Estimated by a model fitted to DFT

surrogate r2SCAN+rVV10 gives Pm-3m LaCd(100) on R-3m CuGaO2(01-12) (remark: this method failed a lab check: work of separation) a work of separation of 1.8 J/m².
surrogate r2SCAN+rVV10 predicts that F-43m CuI(110) on R-3m RbNdSe2(10-14) has a work of separation of 0.4 J/m².
surrogate r2SCAN+rVV10 predicts that rhombohedral B (11-20) covered by rhombohedral PdCoO$_{2}$ (0001) (remark: this method failed a lab check: work of separation) has a work of separation of 4.7 J/m².
surrogate r2SCAN+rVV10 gives cubic Cu (111) covered by tetragonal HfH$_{2}$ (112) a work of separation of 2.4 J/m².